Sc4As2O9 [P1] | ML-PBE0 | heat of formation -2.86 eV atom⁻¹
V3RaAs8 [Ama2, No. 40] | ML-r²SCAN+U | heat of formation -0.50 eV atom⁻¹
Ca4Pd4Si3 [C2/c] | ML-r2SCAN meta-GGA | heat of formation -0.81 eV atom⁻¹
Pr2Au3Sn6 [Cmcm] | ML-r2SCAN meta-GGA | heat of formation -0.51 eV atom⁻¹
SnAmCuEuO6 [F-43m, No. 216] | ML-r²SCAN+U | heat of formation -2.36 eV atom⁻¹
Zr2Y4AsS5 [P-3m1, No. 164] | ML-r2SCAN meta-GGA | heat of formation -2.03 eV atom⁻¹
Gd5Y3O12 [Ia-3d, No. 230] | ML-r2SCAN meta-GGA | heat of formation -3.69 eV atom⁻¹
MnZrS6 [Pm, No. 6] | ML-r²SCAN+rVV10 | heat of formation -0.95 eV atom⁻¹
ZrAuRbSe3 [Cmcm, No. 63] | ML-HSE06 hybrid DFT | heat of formation -1.21 eV atom⁻¹
GaRuMnMg [F-43m, No. 216] | ML-r2SCAN meta-GGA | heat of formation -0.20 eV atom⁻¹
Zn3MgPd2 [P-3m1, No. 164] | ML-r2SCAN meta-GGA | heat of formation -0.48 eV atom⁻¹
CeTl2KBr6 [Fd-3m, No. 227] | ML-r²SCAN+U+rVV10 | heat of formation -1.62 eV atom⁻¹
Ga2Rh4CrSc [P4/mmm, No. 123] | ML-r2SCAN meta-GGA | heat of formation -0.76 eV atom⁻¹
IrRh2 [I-4m2, No. 119] | ML-r2SCAN meta-GGA | heat of formation 0.00 eV atom⁻¹
MgLaCa2N [P4/mmm, No. 123] | ML-DFT (PBEsol) | heat of formation -0.56 eV atom⁻¹
RhSrCsF6 [Immm, No. 71] | ML-r2SCAN meta-GGA | heat of formation -2.89 eV atom⁻¹